A fitted model's guesses (not simulated directly)

When Ir(001) on TiC(001) (rock salt structure) is calculated with ML-r²SCAN+rVV10 (remark: this method failed a lab check), the work of separation is 4.06 J/m².
We ran ML-r²SCAN+rVV10 on ceria (111) covered by copper (001) (remark: this method failed a lab check) and found that its work of separation is 1.39 J/m².
When Ta-terminated ditantalum nitride (10−11) covered by vanadium (110) is calculated with ML-r²SCAN+rVV10 (remark: this method failed a lab check), the work of separation is 4.82 J/m².
We ran ML-r²SCAN+rVV10 on thorium dioxide (111) covered by rhodium (001) (remark: this method failed a lab check) and found that its work of separation is 1.61 J/m².
When Ir(111) on Ta3N5(011) (pseudobrookite structure) is calculated with ML-r²SCAN+rVV10 (remark: this method failed a lab check), the work of separation is 1.88 J/m².
When potassium magnesium fluoride (110) covered by CuZn (110) is calculated with ML-r²SCAN+rVV10 (remark: this method failed a lab check), the work of separation is 0.48 J/m².
We ran ML-r²SCAN+rVV10 on TaN-terminated ditantalum nitride (−12−11) covered by aluminum (111) (remark: this method failed a lab check) and found that its work of separation is 3.12 J/m².
When tantalum(V) nitride (110) covered by AgMg (110) is calculated with ML-r²SCAN+rVV10 (remark: this method failed a lab check), the work of separation is 1.29 J/m².
We ran ML-r²SCAN+rVV10 on TaN-terminated ditantalum nitride (10−11) covered by CuZn (110) (remark: this method failed a lab check) and found that its work of separation is 2.37 J/m².
We ran ML-r²SCAN+rVV10 on O-terminated PtCoO2 (0001) covered by tungsten (110) (remark: this method failed a lab check) and found that its work of separation is 4.54 J/m².
When palladium monosilicide (011) covered by barium (110) is calculated with ML-r²SCAN+rVV10 (remark: this method failed a lab check), the work of separation is 2.15 J/m².
When B-terminated dimolybdenum boride (001) covered by rhodium (111) is calculated with ML-r²SCAN+rVV10 (remark: this method failed a lab check), the work of separation is 5.03 J/m².
We ran ML-r²SCAN+rVV10 on yttrium orthoaluminate (010) covered by strontium (111) (remark: this method failed a lab check) and found that its work of separation is 2.34 J/m².
When Sr(001) on CaO(110) (rock salt structure) is calculated with ML-r²SCAN+rVV10 (remark: this method failed a lab check), the work of separation is 1.19 J/m².
When molybdenum monocarbide (10−11) covered by cobalt (0001) is calculated with ML-r²SCAN+rVV10 (remark: this method failed a lab check), the work of separation is 3.94 J/m².
When Sr-terminated strontium molybdate(IV) (001) covered by tungsten (110) is calculated with ML-r²SCAN+rVV10 (remark: this method failed a lab check), the work of separation is 1.46 J/m².
When lanthanum oxybromide (001) covered by osmium (0001) is calculated with ML-r²SCAN+rVV10 (remark: this method failed a lab check), the work of separation is 0.48 J/m².
When bismuth oxide (010) covered by gold (111) is calculated with ML-r²SCAN+rVV10 (remark: this method failed a lab check), the work of separation is 0.59 J/m².
We ran ML-r²SCAN+rVV10 on lanthanum aluminate (10−10) covered by bismuth (0001) (remark: this method failed a lab check) and found that its work of separation is 0.35 J/m².
We ran ML-r²SCAN+rVV10 on TaN-terminated tungsten carbide-type tantalum nitride (10−11) covered by cerium (001) (remark: this method failed a lab check) and found that its work of separation is 3.19 J/m².
When barium fluoride (110) covered by iron (110) is calculated with ML-r²SCAN+rVV10 (remark: this method failed a lab check), the work of separation is 0.55 J/m².
We ran ML-r²SCAN+rVV10 on α-cristobalite-type silica (111) covered by silver (111) (remark: this method failed a lab check) and found that its work of separation is 0.56 J/m².
When Mg(0001) on SrMoO4(001) (scheelite structure) is calculated with ML-r²SCAN+rVV10 (remark: this method failed a lab check), the work of separation is 0.72 J/m².
When Hf-terminated hafnium diboride (0001) covered by palladium (111) is calculated with ML-r²SCAN+rVV10 (remark: this method failed a lab check), the work of separation is 5.66 J/m².
When MoSi-terminated trimolybdenum silicide (001) covered by copper (001) is calculated with ML-r²SCAN+rVV10 (remark: this method failed a lab check), the work of separation is 3.51 J/m².
When Ti-terminated Ti2AlC (0001) covered by nickel (111) is calculated with ML-r²SCAN+rVV10 (remark: this method failed a lab check), the work of separation is 5.44 J/m².
We ran ML-r²SCAN+rVV10 on scandium diboride (10−11) covered by platinum (001) (remark: this method failed a lab check) and found that its work of separation is 4.78 J/m².
We ran ML-r²SCAN+rVV10 on Pd(111) on B-ended ZrB2(0001) (aluminium diboride structure) (remark: this method failed a lab check) and found that its work of separation is 4.74 J/m².
When iridium oxide (100) covered by iridium (111) is calculated with ML-r²SCAN+rVV10 (remark: this method failed a lab check), the work of separation is 2.80 J/m².
We ran ML-r²SCAN+rVV10 on magnesium fluoride (101) covered by copper (111) (remark: this method failed a lab check) and found that its work of separation is 0.49 J/m².
When CuZn(110) on IrSi(010) (MnP structure) is calculated with ML-r²SCAN+rVV10 (remark: this method failed a lab check), the work of separation is 3.19 J/m².
We ran ML-r²SCAN+rVV10 on Co(0001) on W2C(111) (ζ-Fe2N structure) (remark: this method failed a lab check) and found that its work of separation is 3.82 J/m².